Machine-learning estimates, not calculations

- scandium trialuminide (111) covered by dinickel silicide (001): surrogate r2SCAN+rVV10 work of separation 3.35 J/m²
- chromium(110) covered by chromium aluminum carbide (101̄0): surrogate r2SCAN+rVV10 work of separation 4.06 J/m²
- hafnium(0001) on yttrium diboride (101̄1): surrogate r2SCAN+rVV10 (remark: this method has passed no lab check, and failed one on pairs that react) work of separation 3.05 J/m²
- aluminum phosphate (0001) covered by osmium(101̄1): surrogate r2SCAN+rVV10 (remark: this method failed a lab check: work of separation) work of separation 1.74 J/m²
- barium magnesium fluoride (010) covered by rubidium selenide (110): surrogate r2SCAN+rVV10 work of separation 0.59 J/m²
- Sb₂TeSe₂(0001) covered by Zr₅Si₃(0001): surrogate r2SCAN+rVV10 (remark: this method failed a lab check: work of separation) work of separation 2.29 J/m²
- P21/m V2O5(001) on F-43m BN(110): surrogate r2SCAN+rVV10 work of separation 0.83 J/m²
- magnesium cyanamide (112̄0) covered by silver(100): surrogate r2SCAN+rVV10 (remark: this method failed a lab check: work of separation) work of separation 0.63 J/m²
- tin dioxide (100) covered by indium monosulfide (100): surrogate r2SCAN+rVV10 work of separation 0.39 J/m²
- pentatantalum trisilicide (110) covered by PtCoO₂(0001): surrogate r2SCAN+rVV10 work of separation 7.05 J/m²
- PtSb(101̄0) covered by Ru₅Si₃(110): surrogate r2SCAN+rVV10 work of separation 2.72 J/m²
- LuPd(110) covered by hafnium digermanide (010): surrogate r2SCAN+rVV10 work of separation 2.67 J/m²
- magnesium oxide (100) covered by ScAlN₂(100) [wurtzite (11-20)]: surrogate r2SCAN+rVV10 work of separation 0.82 J/m²
- InGaO₃(101̄2) covered by dihafnium silicide (001): surrogate r2SCAN+rVV10 (remark: this method failed a lab check: work of separation) work of separation 4.43 J/m²
- antimony(0001) covered by hafnium diboride (101̄1): surrogate r2SCAN+rVV10 work of separation 1.18 J/m²
- I4/mmm Pt2Si(112) on Pm-3m RuAl(100): surrogate r2SCAN+rVV10 work of separation 4.07 J/m²